Approximate values from a learned model for real and hypothetical materials (not calculations)

With ML-r2SCAN+rVV10, we obtain for CaP2O6N2H6 in P-3 an effective mass of a hole (m*_h) of 7.5 m_e.

Calculations on Tl2UBr6 in P1 with ML-r2SCAN meta-GGA yield an effective mass of a hole (m*_h) of 13.8 m_e.

With ML-r2SCAN+rVV10, we obtain for SrYAgCl6 in P-31c an effective mass of a hole (m*_h) of 6.9 m_e.

Calculations on Ga2HfF6 in P-3m1 with ML-r2SCAN meta-GGA yield an effective mass of a hole (m*_h) of 0.66 m_e.

Calculations on Rb2CeBr8 in C2/m with ML-r2SCAN+rVV10 yield an effective mass of a hole (m*_h) of 3.15 m_e.

With ML-r2SCAN+U, we obtain for Sr2Fe2Se5 in Fmmm an effective mass of a hole (m*_h) of 0.76 m_e.

With ML-r2SCAN+rVV10, we obtain for HfGeTeSeO10 in Pc an effective mass of a hole (m*_h) of 4.5 m_e.

Calculations on K3Ga3PtO8 in R-3m with ML-r2SCAN meta-GGA yield an effective mass of a hole (m*_h) of 2.68 m_e.